Crystal & Method & Remark & Separation work [J m⁻²] \\
\hline
PuBr3-type DyCl3(001) on a hexagonal MoN(11-20) substrate & ML-r2SCAN+rVV10 & this method failed a lab check & 0.68 \\
CsCl-type YbPd(111) on a tetragonal Pr2O2Te(101) substrate & ML-r2SCAN+rVV10 & this method failed a lab check & 1.55 \\
fluorite CaF2(111) on a hexagonal MgTe(10-10) substrate & ML-r2SCAN+rVV10 & this method failed a lab check & 0.50 \\
B2 TiTc(110) on a fcc Cu(100) substrate, lattice match 3 & ML-r2SCAN+rVV10 & this method failed a lab check & 3.95 \\
hexagonal K3Sb(0001) on a cubic NbO(100) substrate & ML-r2SCAN+rVV10 & this method failed a lab check & 0.88 \\
fcc Cu(111) on a rhombohedral Ba3As2O8(01-12) substrate & ML-r2SCAN+rVV10 & this method failed a lab check & 0.66 \\
Im-3m Na(110) on P-1 HfZrO4(101) [baddeleyite (-101)] & ML-r2SCAN+rVV10 & this method failed a lab check & 0.82 \\
hexagonal BN(0001) on a monoclinic InTaO4(010) substrate & ML-r2SCAN+rVV10 & this method failed a lab check & 0.42 \\
triclinic HfZrO4(001) [baddeleyite (001)] on a tetragonal Ba4Sb2O(001) substrate & ML-r2SCAN+rVV10 & this method failed a lab check & 1.00 \\
marcasite-type CuSe2(010) on a hexagonal Hf(10-11) substrate & ML-r2SCAN+rVV10 & this method failed a lab check & 4.19 \\
Cmcm Y3Ge4(001) on Fm-3m NaBr(100) & ML-r2SCAN+rVV10 & this method failed a lab check & 0.51 \\
2H-AgAlO2(11-20) on a hexagonal ZnO(11-20) substrate & ML-r2SCAN+rVV10 & this method failed a lab check & 1.60 \\
cubic LaRh2(100) on a tetragonal SnF4(001) substrate, lattice match 2 & ML-r2SCAN+rVV10 & this method failed a lab check & 2.58 \\
rutile RuO2(110) on a cubic LaRu2(100) substrate & ML-r2SCAN+rVV10 & this method failed a lab check & 3.88 \\
Cmcm NiB(010) on P63/mmc C(0001) & ML-r2SCAN+rVV10 & this method failed a lab check & 0.43 \\
bcc Na(110) on a cubic BaZrO3(100) substrate & ML-r2SCAN+rVV10 & this method failed a lab check & 0.76 \\
monoclinic ZnSiO3(110) on a rhombohedral KPrTe2(10-14) substrate & ML-r2SCAN+rVV10 & this method failed a lab check & 0.76 \\
Fm-3m NaF(100) on I4/mmm WSi2(001), fit 2 & ML-r2SCAN+rVV10 & this method failed a lab check & 0.47 \\
hexagonal Nb4AlC3(0001) on a sulvanite-type Cu3TaTe4(110) substrate & ML-r2SCAN+rVV10 & this method failed a lab check & 2.11 \\
I4/mmm Gd2BiO2(101) on Pn-3m SiC2N4(111) & ML-r2SCAN+rVV10 & this method failed a lab check & 1.31 \\
orthorhombic Na3AgO2(110) on a tetragonal AlGaAs2(100) [zincblende (110)] substrate & ML-r2SCAN+rVV10 & this method failed a lab check & 1.44 \\
hexagonal Sr(0001) on a tetragonal Hf3Ge2(100) substrate & ML-r2SCAN+rVV10 & this method failed a lab check & 1.74 \\
tetragonal TaP(103) on a trigonal SrZn2P2(0001) substrate & ML-r2SCAN+rVV10 & this method failed a lab check & 1.09 \\
cubic YB12(110) on a cementite-type Cr3C(010) substrate & ML-r2SCAN+rVV10 & this method failed a lab check & 5.89 \\
tetragonal KrF2(112) on a cubic BaZrO3(100) substrate & ML-r2SCAN+rVV10 & this method failed a lab check & 1.18 \\
bcc Ta(100) on a defect chalcopyrite ZnAl2Te4(100) substrate & ML-r2SCAN+rVV10 & this method failed a lab check & 2.01 \\
hexagonal Hf2S(0001) on a trigonal HfS2(0001) substrate & ML-r2SCAN+rVV10 & this method failed a lab check & 2.41 \\
P63/mmc MoS2(0001) on F-43m InP(100) & ML-r2SCAN+rVV10 & this method failed a lab check & 0.35 \\
cubic V3Sn(100) on a monoclinic ZnSiO3(110) substrate, lattice match 2 & ML-r2SCAN+rVV10 & this method failed a lab check & 2.08 \\
fcc Al(100) on a tetragonal TiH2(101) substrate & ML-r2SCAN+rVV10 & this method failed a lab check & 1.90 \\
cubic YPt3(111) on a tetragonal GeO2(100) substrate & ML-r2SCAN+rVV10 & this method failed a lab check & 1.53 \\
P-3m1 SrMg2Sb2(0001) on R-3m YOF(0001) & ML-r2SCAN+rVV10 & this method failed a lab check & 0.49 \\